These calculated values have been blurred a little, so none is exact.

System: W_i migration in ordered crystalline InGaZnO4 (P2/m, #10, q = +6) (remark: In r2SCAN a form with the displaced host atom further from the guest, or the host further rearranged, lies up to 2.0 eV below the lowest compact form); functional: approximate r2SCAN; upper limit of the migration energy within the (0 0 1) plane: about 1.82 eV.
At the approximate r2SCAN level, the upper bound on the 3D migration barrier for Li_i migration in monoclinic ZrO2 (P2_1/c, #14, q = +1) is 2.04 eV.
For Ti_i migration in rhombohedral LaAlO3 (R-3c, #167, q = +2) (remark: At the highest saddle the closed shell isn't the lowest electronic state; If the spin changes on the way, to 2 unpaired electrons, the barrier in r2SCAN could be as low as 0.64 eV; If the spin changes on the way, to 2 unpaired electrons, the barrier in HSE06 could be as low as 0.59 eV), we find the approximate r2SCAN upper bound on the 3D migration barrier to be about 1.2 eV.
Approximate r2SCAN predicts the upper bound on the 3D migration barrier for F migration by the interstitial mechanism in ZrSiO4 (I41/amd, zircon-type, charge +1) (remark: At the highest saddle the closed shell isn't the lowest electronic state) to be 1.79 eV.
Modelling Mg_i migration in rutile SnO2 (P4_2/mnm, #136, q = +2) with approximate r2SCAN, one finds that the upper bound on the 3D migration barrier is about 2.10 eV.
In approximate r2SCAN, the upper bound on the 3D migration barrier associated with Si_i migration in wurtzite GaN (P6_3mc, #186, q = +2) (remark: In r2SCAN a form with the displaced host atom further from the guest, or the host further rearranged, lies up to 0.3 eV below the lowest compact form) is about 1.44 eV.
In the approximate r2SCAN description of N migration by the vacancy mechanism in Al2O3 (C2/m, θ-phase, on O's site, paired with a vacancy of O, charge +1), the upper bound on the 3D migration barrier is 3.62 eV.
Modelling vacancy-mediated Ru diffusion on the Ti sublattice in C54 TiSi2 (Fddd, #70) with approximate r2SCAN, one finds that the upper bound on the 3D migration barrier is 4.38 eV.
What does approximate r2SCAN give for the upper limit of the migration energy within the (2 0 -1) plane of S_i migration in θ-Al2O3 (C2/m, #12, q = 0)? 2.3 eV.
The approximate r2SCAN data give the upper bound on the 3D migration barrier for Ta_i migration in corundum Al2O3 (R-3c, #167, q = +2, unpaired electrons: 1) as about 3.17 eV.
We report the approximate r2SCAN upper bound on the 3D migration barrier for Mn_i migration in ordered ferroelectric HfZrO4 (Pc, #7, q = 0, unpaired electrons: 1) (remark: If the spin changes on the way, to 3 unpaired electrons, the barrier in r2SCAN could be as low as 1.76 eV; If the spin changes on the way, to 3 unpaired electrons, the barrier in HSE06 could be as low as 1.50 eV) as about 3.55 eV.
In the approximate r2SCAN description of vacancy-mediated Co diffusion on the Ta sublattice in WC-type TaN (P-6m2, #187), the upper bound on the 3D migration barrier is about 4.3 eV.
The approximate r2SCAN upper bound on the 3D migration barrier for Cu_i migration in zircon-type ZrSiO4 (I4_1/amd, #141, q = +1) is 2.5 eV.
The upper bound on the 3D migration barrier that approximate r2SCAN assigns to Sn_i migration in monoclinic ZrO2 (P2_1/c, #14, q = +4) is about 2.17 eV.
Within the approximate r2SCAN approximation, the upper bound on the 3D migration barrier for Ga migration by the vacancy mechanism in Al2O3 (C2/m, θ-phase, on Al's site, paired with a vacancy of Al, charge -3) takes the value about 3.20 eV.
Approximate r2SCAN puts the upper bound on the 3D migration barrier for vacancy-mediated Te diffusion on the As sublattice in ordered zinc-blende InGaAs2 (P-4m2, #115, q = +2) (remark: The guest and the vacancy have formal charges of one sign, so they may repel, and be kept together only by the definition; In r2SCAN, at the highest saddle, a mostly filled level lies 0.22 eV above the host's conduction edge, so with that method's gap the defect may not hold this charge there) at about 2.7 eV.
